| Compound | Space group | Functional | Static dielectric constant |
|---|---|---|---|
| Ba3Gd4O9 | C2/m | ML-r²SCAN and HSE06 | 26.9 |
| SnSi2O5 | P4/mnc | ML-r2SCAN | 13.8 |
| IrTe6Br3 | R-3c | ML-r²SCAN and r²SCAN+rVV10 | 21.1 |
| PbCN | P21 | ML-r²SCAN and r²SCAN+rVV10 | 17.1 |